{"compound": "PdO", "space_group": "P42/m", "system": "interstitial O", "method": "ML-r2SCAN with HSE06 band edges", "remark": "further charges may be stable", "trap level Et − Ev (+1/0) [eV]": 0.71}
{"compound": "rhombohedral LiTaO₃", "space_group": "R3c", "system": "Fe at the Ta position (Fe_{Ta})", "method": "ML-r2SCAN with HSE06 band edges", "remark": "further charges may be stable", "trap level Et − Ev (+1/0) [eV]": 1.44}
{"compound": "cubic Y₃Gd₅O₁₂", "space_group": "Ia3̄d", "system": "interstitial Y (Yᵢ)", "method": "ML-DFT-HSE06", "remark": "further charges may be stable", "trap level Et − Ev (+1/0) [eV]": 4.73}
{"compound": "BiB3O6", "space_group": "P21/c", "system": "Pb on Bi's site", "method": "ML-DFT-HSE06", "remark": "further charges may be stable", "trap level Et − Ev (+1/0) [eV]": 0.54}
{"compound": "HgIn4P4S", "space_group": "R3m", "system": "Pm on Hg's site", "method": "ML-DFT-HSE06", "remark": "further charges may be stable; 4f levels left out", "trap level Et − Ev (+1/0) [eV]": 1.16}
{"compound": "tetragonal BaCuSeF", "space_group": "P4/nmm", "system": "Ti at the Cu position (Ti_{Cu})", "method": "ML-DFT-HSE06", "remark": "further charges may be stable", "trap level Et − Ev (+1/0) [eV]": 1.48}
{"compound": "monoclinic Pt₂PbS₆", "space_group": "C2/m", "system": "missing Pt atom (v_{Pt})", "method": "ML-r2SCAN+rVV10 with HSE06 band edges", "remark": "further charges may be stable", "trap level Et − Ev (+1/0) [eV]": 0.53}
{"compound": "rhombohedral NaDySe₂", "space_group": "R3̄m", "system": "Zr at the Dy position (Zr_{Dy})", "method": "ML-r2SCAN+rVV10 with HSE06 band edges", "remark": "further charges may be stable; 4f levels left out", "trap level Et − Ev (+1/0) [eV]": 2.01}
{"compound": "triclinic Cu₂MoO₄", "space_group": "P1̄", "system": "F at the O position (F_{O})", "method": "ML-DFT-HSE06", "remark": "further charges may be stable", "trap level Et − Ev (+1/0) [eV]": 0.99}
{"compound": "orthorhombic SrMg₂N₂", "space_group": "Cmm2", "system": "Mg-on-Sr antisite defect (Mg_{Sr})", "method": "ML-r2SCAN with HSE06 band edges", "remark": "further charges may be stable", "trap level Et − Ev (+1/0) [eV]": 0.24}
{"compound": "Er2ZrS5", "space_group": "Pnma", "system": "Nb on Zr's site", "method": "ML-DFT-HSE06", "remark": "further charges may be stable; 4f levels left out", "trap level Et − Ev (+1/0) [eV]": 1.25}
{"compound": "rhombohedral Mg₃WO₆", "space_group": "R3̄", "system": "H interstitial (Hᵢ)", "method": "ML-r2SCAN with HSE06 band edges", "remark": "further charges may be stable", "trap level Et − Ev (+1/0) [eV]": 3.79}
{"compound": "trigonal ordered MoSe₁.₅S₀.₅", "space_group": "P3m1", "system": "F at the S position (F_{S})", "method": "ML-r2SCAN+rVV10 with HSE06 band edges", "remark": "further charges may be stable", "trap level Et − Ev (+1/0) [eV]": 0.51}
{"compound": "monoclinic Y₅Be₆B₃O₁₈", "space_group": "P2₁/m", "system": "N at the O position (N_{O})", "method": "ML-DFT-HSE06", "remark": "further charges may be stable", "trap level Et − Ev (+1/0) [eV]": 0.90}
{"compound": "orthorhombic BaAu₂P₄", "space_group": "Fddd", "system": "Se at the P position (Se_{P})", "method": "ML-DFT-HSE06", "remark": "further charges may be stable", "trap level Et − Ev (+1/0) [eV]": 0.64}
{"compound": "hexagonal MgTe", "space_group": "P6₃mc", "system": "interstitial Te (Teᵢ)", "method": "ML-DFT-HSE06", "remark": "further charges may be stable", "trap level Et − Ev (+1/0) [eV]": 0.58}
{"compound": "triclinic CaGe₂O₅", "system": "Sr at the Ca position (Sr_{Ca})", "method": "ML-r2SCAN with HSE06 band edges", "remark": "further charges may be stable", "trap level Et − Ev (+1/0) [eV]": 0.80}
{"compound": "tetragonal Cu₂SrO₄", "space_group": "I4₁/a", "system": "interstitial O (Oᵢ)", "method": "ML-r2SCAN with HSE06 band edges", "remark": "further charges may be stable", "trap level Et − Ev (+1/0) [eV]": 0.77}
{"compound": "rhombohedral CdInPS", "space_group": "R3m", "system": "Sn at the In position (Sn_{In})", "method": "ML-r2SCAN+rVV10 with HSE06 band edges", "remark": "further charges may be stable", "trap level Et − Ev (+1/0) [eV]": 1.56}
{"compound": "tetragonal TiO₂", "space_group": "P4₂/mnm", "system": "Nb at the Ti position (Nb_{Ti})", "method": "ML-r2SCAN with HSE06 band edges", "remark": "further charges may be stable", "trap level Et − Ev (+1/0) [eV]": 3.12}
{"compound": "monoclinic InNbO₄", "space_group": "P2/c", "system": "Co interstitial (Coᵢ)", "method": "ML-r2SCAN with HSE06 band edges", "remark": "further charges may be stable", "trap level Et − Ev (+1/0) [eV]": 3.86}
{"compound": "triclinic RuP₃", "space_group": "P1̄", "system": "Y at the P position (Y_{P})", "method": "ML-r2SCAN with HSE06 band edges", "remark": "further charges may be stable", "trap level Et − Ev (+1/0) [eV]": 0.69}
{"compound": "rhombohedral Gd₂H₄Se", "space_group": "R3̄m", "system": "Bi at the Gd position (Bi_{Gd})", "method": "ML-r2SCAN with HSE06 band edges", "remark": "further charges may be stable", "trap level Et − Ev (+1/0) [eV]": 0.52}
{"compound": "monoclinic SrIn₂O₄", "space_group": "P2₁/m", "system": "Eu at the Sr position (Eu_{Sr})", "method": "ML-DD-RSH-CAM", "remark": "further charges may be stable", "trap level Et − Ev (+1/0) [eV]": 3.38}
{"compound": "monoclinic Ag₂ZnSiTe₄", "space_group": "Pc", "system": "Zn-on-Ag antisite defect (Zn_{Ag})", "method": "ML-DFT-HSE06", "remark": "further charges may be stable", "trap level Et − Ev (+1/0) [eV]": 1.52}
{"compound": "trigonal ordered LiBa₀.₅Sr₀.₅Sb", "space_group": "P3̄m1", "system": "Ba-on-Sb antisite defect (Ba_{Sb})", "method": "ML-DFT-HSE06", "remark": "further charges may be stable", "trap level Et − Ev (+1/0) [eV]": 0.69}
{"compound": "K2PtCl6", "space_group": "Fm-3m", "system": "interstitial H", "method": "ML-DFT-HSE06", "remark": "further charges may be stable", "trap level Et − Ev (+1/0) [eV]": 1.71}
{"compound": "CaMgGe", "space_group": "Pnma", "system": "Al on Mg's site", "method": "ML-r2SCAN with HSE06 band edges", "remark": "further charges may be stable", "trap level Et − Ev (+1/0) [eV]": 0.27}
{"compound": "monoclinic ordered MgTe₀.₅Se₀.₅", "space_group": "Cm", "system": "F at the Te position (F_{Te})", "method": "ML-DD-RSH-CAM", "remark": "further charges may be stable", "trap level Et − Ev (+1/0) [eV]": 2.88}
{"compound": "orthorhombic Mg₂NbBO₆", "space_group": "Pnma", "system": "Cl at the O position (Cl_{O})", "method": "ML-r2SCAN with HSE06 band edges", "remark": "further charges may be stable", "trap level Et − Ev (+1/0) [eV]": 4.23}
{"compound": "monoclinic HfSe₃", "space_group": "P2₁/m", "system": "As at the Se position (As_{Se})", "method": "ML-DD-RSH-CAM", "remark": "further charges may be stable", "trap level Et − Ev (+1/0) [eV]": 0.15}
{"compound": "NaSiNS", "space_group": "Pca21", "system": "N on Na's site", "method": "ML-r2SCAN with HSE06 band edges", "remark": "further charges may be stable", "trap level Et − Ev (+1/0) [eV]": 1.15}